Machine-learning estimates, not calculations

Within estimated r2SCAN+rVV10, FeAl₃Si₂(110) grown on TiO(001) is found to have a work of separation of 2.3 J/m². Ag₂F(011̄1) grown on YPd₃(100) was studied in estimated r2SCAN+rVV10, where its work of separation equals 2.6 J/m². Mn₃Ga(001) grown on triclinic HfZrO₄(001) [baddeleyite (001)] was studied in estimated r2SCAN+rVV10 (remark: this method failed a lab check: work of separation), where its work of separation equals 2 J/m². Within estimated r2SCAN+rVV10, Ru(0001) grown on ZnO₂H₂(001) (remark: this method failed a lab check: work of separation) is found to have a work of separation of 1.4 J/m². R-3m RbLaS2(0001) on P-3m1 CaMg2Bi2(0001) was studied in estimated r2SCAN+rVV10, where its work of separation equals 0.2 J/m². Within estimated r2SCAN+rVV10, ZrTe₂(0001) grown on BaAg₅(101̄0) is found to have a work of separation of 1.1 J/m². Within estimated r2SCAN+rVV10, P4/mmm FePt(101) on I4/mcm W5Si3(101) is found to have a work of separation of 4.3 J/m². ZrMo₂(100) grown on TiC(100) was studied in estimated r2SCAN+rVV10, where its work of separation equals 3.3 J/m². MgH₂(100) grown on RuGa₂(111) was studied in estimated r2SCAN+rVV10, where its work of separation equals 1.2 J/m². Within estimated r2SCAN+rVV10, YH₂(110) grown on CrSi₂(101̄0) (remark: this method failed a lab check: work of separation) is found to have a work of separation of 2.5 J/m². NbSe₂(0001) grown on KCuO₂(110) was studied in estimated r2SCAN+rVV10 (remark: this method failed a lab check: work of separation), where its work of separation equals 0.3 J/m². Ca(110) grown on YGa₂(112̄0) was studied in estimated r2SCAN+rVV10, where its work of separation equals 1.9 J/m². Cu₃Au(110) grown on NaMgF₃(001) was studied in estimated r2SCAN+rVV10 (remark: this method failed a lab check: work of separation), where its work of separation equals 0.7 J/m². Within estimated r2SCAN+rVV10, Fm-3m Al(100) on Pm-3m FeCo(110) is found to have a work of separation of 4.1 J/m². CuTe(001) grown on Ag₂GeS₃(010) was studied in estimated r2SCAN+rVV10 (remark: this method failed a lab check: work of separation), where its work of separation equals 0.3 J/m². Within estimated r2SCAN+rVV10, WSi₂(001) grown on NdNbO₄(221̄) (remark: this method failed a lab check: work of separation) is found to have a work of separation of 1.6 J/m². CoPt(001) grown on CdSiAs₂(110) was studied in estimated r2SCAN+rVV10 (remark: this method failed a lab check: work of separation), where its work of separation equals 3.1 J/m². Within estimated r2SCAN+rVV10, Nb₃Au(110) grown on Mn₅Ge₃(101̄0) is found to have a work of separation of 3.9 J/m². Ta(110) grown on TaTe₂(201̄) was studied in estimated r2SCAN+rVV10, where its work of separation equals 1.9 J/m². Cr₂O₃(011̄2) grown on Ca₂Ga₂O₅(010) was studied in estimated r2SCAN+rVV10, where its work of separation equals 1.8 J/m². NbTe₄(110) grown on Rh(111) was studied in estimated r2SCAN+rVV10, where its work of separation equals 1.7 J/m². Pt(111) grown on Tm₂O₂S(0001) was studied in estimated r2SCAN+rVV10 (remark: this method failed a lab check: work of separation), where its work of separation equals 1.5 J/m². TiC(100) grown on SrPd₅(101̄0) was studied in estimated r2SCAN+rVV10, where its work of separation equals 2.4 J/m². IrAs₃(110) grown on AlSb(110) was studied in estimated r2SCAN+rVV10, where its work of separation equals 1.7 J/m². Within estimated r2SCAN+rVV10, Ir(111)/YVO₄(110) (remark: this method failed a lab check: a work of adhesion's change between two substrates) is found to have a work of separation of 1 J/m². YGa₂(0001) grown on LaNi₂(110) was studied in estimated r2SCAN+rVV10, where its work of separation equals 2.7 J/m². P63/mmc Ti3SiC2(0001) on Pm-3m HfRu(111) was studied in estimated r2SCAN+rVV10, where its work of separation equals 4.8 J/m². Sc₃InN(110) grown on LaRu₂(110) was studied in estimated r2SCAN+rVV10, where its work of separation equals 3.2 J/m². LaSF(001) grown on AgLaOS(102) was studied in estimated r2SCAN+rVV10, where its work of separation equals 1.2 J/m². Within estimated r2SCAN+rVV10, P63/mmc MoSe2(0001) on Pnma LaFeO3(110) is found to have a work of separation of 0.4 J/m². Within estimated r2SCAN+rVV10, Fm-3m TiN(100) on Pmmn RuB2(001) is found to have a work of separation of 3.3 J/m². Co₂MnSi(111) grown on Co₂MnAl(100) was studied in estimated r2SCAN+rVV10, where its work of separation equals 4.6 J/m².